Within ML-r²SCAN+rVV10 with HSE06 band edges, hexagonal MoS<sub>2</sub>(0001) on rhombohedral GaF<sub>3</sub>(0001) is found to have a valence band step from GaF<sub>3</sub> to MoS<sub>2</sub> of 6.40 eV.

tetragonal PbTiO<sub>3</sub>(100) on rhombohedral RbSmO<sub>2</sub>(10-14) was studied in ML-r²SCAN+rVV10 with HSE06 band edges (remark: 4f levels left out), where its valence band step from RbSmO<sub>2</sub> to PbTiO<sub>3</sub> equals 0.88 eV.

Within ML-r²SCAN+rVV10 with HSE06 band edges, monoclinic BiO<sub>2</sub>(111) on zinc-blende ZnTe(110) is found to have a valence band step from ZnTe to BiO<sub>2</sub> of -1.94 eV.

Within ML-r²SCAN+rVV10 with HSE06 band edges, trigonal TiS<sub>2</sub>(0001) on cubic C(111) is found to have a valence band step from C to TiS<sub>2</sub> of 1.71 eV.

cubic Li<sub>2</sub>Te(111) on cubic AlAs(110) was studied in ML-r²SCAN+rVV10 with HSE06 band edges, where its valence band step from AlAs to Li<sub>2</sub>Te equals -0.01 eV.

hexagonal GaN(11-20) on cubic SrMnO<sub>3</sub>(100) was studied in ML-r²SCAN+rVV10 with HSE06 band edges, where its valence band step from SrMnO<sub>3</sub> to GaN equals 0.53 eV.

Pnnm InS(010) on P63/mmc MoTe2(0001) was studied in ML-r²SCAN+rVV10 with HSE06 band edges, where its valence band step from MoTe<sub>2</sub> to InS equals -1.44 eV.

Within ML-r²SCAN+rVV10 with HSE06 band edges, stannite Cu<sub>2</sub>CdGeTe<sub>4</sub>(001) on cubic Bi<sub>2</sub>Sn<sub>2</sub>O<sub>7</sub>(110) is found to have a valence band step from Bi<sub>2</sub>Sn<sub>2</sub>O<sub>7</sub> to Cu<sub>2</sub>CdGeTe<sub>4</sub> of 2.60 eV.

Within ML-r²SCAN+rVV10 with HSE06 band edges, rhombohedral MgPdF<sub>6</sub>(01-12) on rhombohedral AlF<sub>3</sub>(10-11) is found to have a valence band step from AlF<sub>3</sub> to MgPdF<sub>6</sub> of 1.06 eV.

Fd-3m Ge(110) on Pnma MoO3(100) was studied in ML-r²SCAN+rVV10 with HSE06 band edges, where its valence band step from MoO<sub>3</sub> to Ge equals 2.92 eV.

Within ML-r²SCAN+rVV10 with HSE06 band edges, I-42d AgGaS2(101) on F-43m BeS(110) is found to have a valence band step from BeS to AgGaS<sub>2</sub> of 0.84 eV.

Within ML-r²SCAN+rVV10 with HSE06 band edges, Fm-3m BaTe(100) on Pnma SrCaGe(001) is found to have a valence band step from SrCaGe to BaTe of -1.86 eV.